Rough figures, taken from calculations and perturbed at random.

Here the impurity energy at the interface relative to the Si interior for Se incorporated on Ge or Si sites at the boundary between the Si0.5Ge0.5 layer and the underlying Si(110) (sheet concentration of 0.6×10¹⁴ atoms/cm²) (remark: the alloy is an ordered stand-in) is given by approximate r²SCAN as about 0.0 eV.
When the Mo(110)/LaScO3(100) interface (remark: this method failed a lab check: a work of adhesion's change between two substrates) is treated with approximate r²SCAN+rVV10, the ideal work of separation is about 1.7 J m⁻².
In approximate HSE06, the metastable charge-state transition level (+/0) under the CBM associated with the magnesium–nitrogen complex (Mg_Hf–N_O) in ferroelectric orthorhombic hafnium oxide (remark: the host may rearrange around Mg_Hf–N_O(0)) is about 4.00 eV.
Approximate HSE06 binding energy for neutral defects (positive = bound) for Al on Si's site next to C on O's site in α-quartz SiO2 (P3221) (remark: Al_Si–C_O(0) has rearranged away from the named sites): about 2.1 eV.
The predicted valence band discontinuity ΔE_v (positive if higher in β-Al0.5Ga1.5O3) for the junction between β-(Al0.25Ga0.75)2O3 and β-AlIn0.5Ga0.5O3, coherently strained to (010)-oriented β-Al0.5Ga1.5O3 (remark: this method failed a lab check: barrier for holes), using approximate dielectric-dependent hybrid+SOC, is about -0.1 eV.
Note on vacancy-assisted diffusion of substitutional nitrogen on carbon sites in 3C-silicon carbide (q = +2, unpaired electrons: 1): energy of the highest-lying transition state in which the impurity atom moves with approximate r²SCAN is about 4.6 eV.
According to approximate HSE06, the interface segregation energy with respect to a bulk-like site in GaAs for Al0.5Ga0.5As on GaAs(001) with Cu incorporated interstitially at the interface (sheet concentration of 1.56×10¹⁴ atoms/cm²) equals -0.2 eV.
System: CaBr2(110) covered by CaF2(110); functional: approximate r²SCAN+rVV10; ideal work of separation: about 0.19 J m⁻².
Modelling a vertical BiTeCl/SnS2 heterostructure of monolayers (remark: this method failed a lab check: barrier for holes) with approximate r²SCAN+rVV10 with HSE06 band edges, one finds that the valence band discontinuity ΔE_v (positive if higher in SnS2) is about 0.01 eV.
Evaluating the valence band discontinuity ΔE_v (positive if higher in Sr0.5Ca0.5TiO3) for the junction between Sr0.5Ca0.5TiO3 and NaSbO3, coherently strained to (001)-oriented NaSbO3 with approximate dielectric-dependent hybrid+SOC gives about 1.2 eV.
With approximate r²SCAN, the E_seg,min for Hf solute in Pt at 550 K is -0.3 eV.
This section concerns Sb migration by the interstitial mechanism in Al2O3 (C2/m, θ-phase, charge +5), whose E_m along [0 1 0] in approximate r²SCAN is 2.46 eV.
In the case of a vertical GeI2/PdS2 heterostructure of monolayers (remark: this method failed a lab check: barrier for holes), the valence band discontinuity ΔE_v (positive if higher in PdS2) from approximate r²SCAN+rVV10 with HSE06 band edges is about 1.1 eV.
Note on the beryllium–vacancy complex (Be_Ga–Vac_As) in CuAu-I ordered In0.5Ga0.5As (ordered arrangement of the alloy atoms): metastable charge-state transition level (2+/+) referenced to the VBM with approximate HSE06 is 0.01 eV.
Checked the approximate r²SCAN binding energy for (Vac_Al–H_i)^0 formed from Vac_Al^- + H_i^+ (positive = bound) for a vacancy of Al next to interstitial H in θ-Al2O3 (C2/m) and got 1.77 eV.
We report the approximate HSE06 charge-state transition level (+/0) referenced to the VBM for the boron–fluorine complex (B_C–F_i) in 4H-silicon carbide as 0.61 eV.
Approximate r²SCAN+rVV10 with HSE06 band edges predicts the conduction band discontinuity ΔE_c (positive if higher in Mo0.5W0.5S2) for a vertical Mo0.5W0.5S2/WSe2 heterostructure of monolayers to be about -0.7 eV.
The entry for CdCl2 on BiI3 records the approximate r²SCAN+rVV10 with HSE06 band edges conduction band discontinuity ΔE_c (positive if higher in CdCl2) as about 1.24 eV.
